Estimates for ideal, clean interfaces

crystal	theory	remark	result
tetragonal Nb3B2 (111) on an orthorhombic yttrium monosilicide (111) substrate	estimated r2SCAN+rVV10	-	work of separation (WoS) 3.02 J m-2
orthorhombic Hf3AlN (010) on a tetragonal copper zinc germanium sulfide (110) substrate	estimated r2SCAN+rVV10	this method failed a lab check: work of separation	work of separation (WoS) 3.04 J m-2
trigonal discandium carbide (0001) on an orthorhombic bismuth indate (100) substrate	estimated r2SCAN+rVV10	this method failed a lab check: work of separation	work of separation (WoS) 4.41 J m-2
hexagonal LaGa2 (10-12) on an orthorhombic lanthanum yttrium oxide (100) substrate	estimated r2SCAN+rVV10	this method failed a lab check: work of separation	work of separation (WoS) 1.16 J m-2
titanium (0001) deposited on silica (101) (α-cristobalite structure)	estimated r2SCAN+rVV10	this method failed a lab check: a work of adhesion's change between two substrates	interfacial cleavage energy 1.77 J m-2
P6/mmm ThIr5(11-21) on Cmce Ga(100)	estimated r2SCAN+rVV10	-	work of separation (WoS) 3.69 J m-2
tetragonal CoPt (001) on a tetragonal Nb5Ge3 (110) substrate	estimated r2SCAN+rVV10	-	work of separation (WoS) 4.95 J m-2
hexagonal titanium diboride (10-11) on an orthorhombic hafnium pentatelluride (010) substrate	estimated r2SCAN+rVV10	-	work of separation (WoS) 0.77 J m-2
tetragonal molybdenum disilicide (101) on a tetragonal dicobalt boride (101) substrate	estimated r2SCAN+rVV10	-	work of separation (WoS) 4.05 J m-2
body-centered cubic tungsten (110) on a δ-TaNi3 (100) substrate	estimated r2SCAN+rVV10	-	work of separation (WoS) 5.27 J m-2
P-3m1 HfS2(0001) on Fm-3m ThO2(111)	estimated r2SCAN+rVV10	-	work of separation (WoS) 0.44 J m-2
B2 YbIn (110) on a monoclinic scandium tantalate (010) substrate	estimated r2SCAN+rVV10	this method failed a lab check: work of separation	work of separation (WoS) 1.63 J m-2
orthorhombic phosphorus (010) on a trirutile-type magnesium tantalate (100) substrate	estimated r2SCAN+rVV10	-	work of separation (WoS) 0.25 J m-2
hexagonal silicon nitride (0001) on a trigonal magnesium bromide (0001) substrate	estimated r2SCAN+rVV10	-	work of separation (WoS) 0.27 J m-2
P6422 TaSi2(0001) on P3121 GeO2(10-11)	estimated r2SCAN+rVV10	this method failed a lab check: work of separation	work of separation (WoS) 2.37 J m-2
cubic TbHg (100) on a L12 NbRh3 (100) substrate	estimated r2SCAN+rVV10	-	work of separation (WoS) 3.95 J m-2
trigonal SrZn2P2 (0001) on a hexagonal cadmium sulfide (10-10) substrate	estimated r2SCAN+rVV10	-	work of separation (WoS) 0.95 J m-2
orthorhombic scandium monosilicide (010) on a MAX-phase Ti2GaN (10-10) substrate	estimated r2SCAN+rVV10	-	work of separation (WoS) 1.34 J m-2
hexagonal molybdenum phosphide (0001) on a hexagonal cadmium selenide (0001)A substrate	estimated r2SCAN+rVV10	this method failed a lab check: work of separation	work of separation (WoS) 2.9 J m-2
lead (001) deposited on yttrium tantalate (010) (M′-fergusonite structure)	estimated r2SCAN+rVV10	this method failed a lab check: a work of adhesion's change between two substrates	interfacial cleavage energy 0.4 J m-2
cubic BaMoO3 (110) on a half-Heusler niobium iron antimonide (100) substrate	estimated r2SCAN+rVV10	this method failed a lab check: work of separation	work of separation (WoS) 1.94 J m-2
palladium (001) deposited on TiSi-terminated pentatitanium trisilicide (10−11) (Mn5Si3 structure)	estimated r2SCAN+rVV10	this method has passed no lab check, and failed one on pairs that react	interfacial cleavage energy 4.59 J m-2
cubic Nb3Al2C (110) on a cubic ZrIr3 (110) substrate	estimated r2SCAN+rVV10	-	work of separation (WoS) 5.18 J m-2
tetragonal zirconium monosulfide (001) on a cubic cobalt(II,III) oxide (100) substrate	estimated r2SCAN+rVV10	this method failed a lab check: work of separation	work of separation (WoS) 2.64 J m-2